## CaYAuTe3 in P21/m, neutral Ca vacancy, Ca-rich
ML-r2SCAN+rVV10 results
defect formation enthalpy ΔHf: 4.27 eV

## copper scandium oxide (Cu2Sc2O5) in P2_1/m, neutral vacancy on the O sublattice (V_{O}), O-rich
ML-r2SCAN+U results
defect formation enthalpy ΔHf: 2.65 eV

## intermetallic LaPtAuIn in F-43m, neutral vacancy on the Pt sublattice (V_{Pt}), Pt-rich
ML-r²SCAN results
defect formation enthalpy ΔHf: 0.94 eV

## barium palladium oxide (BaPdO2) in Cmcm, neutral vacancy on the O sublattice (V_{O}), O-rich
ML-r²SCAN results
defect formation enthalpy ΔHf: 3.06 eV